These calculated values have been blurred a little, so none is exact

approximate HSE06 run on quartz (silica) [P3_221, No. 154], B-on-Si substitution next to a C-on-O substitution finished: binding energy (positive if they attract) (B_Si(-1) + C_O(-1) → B_Si–C_O(-2)) = -0.82 eV
approximate HSE06 run on wurtzite AlN [P63mc], C on N's site next to Zn on Al's site finished: binding energy (positive if they attract) (C_N(0) + Zn_Al(-1) → C_N–Zn_Al(-1)) = 0.16 eV
approximate HSE06 run on α-alumina, Ge-on-Al substitution next to a Zn-on-Al substitution finished: binding energy (positive if they attract) (Fermi level at the valence band's top) = -0.34 eV
approximate HSE06 run on wurtzite gallium nitride, Fe-on-Ga substitution next to interstitial F (remark: Fe_Ga–F_i can rearrange into a lower defect; F_i can rearrange into a lower defect) finished: binding energy (positive if they attract) (Fe_Ga(0) + F_i(-1) → Fe_Ga–F_i(-1)) = -0.06 eV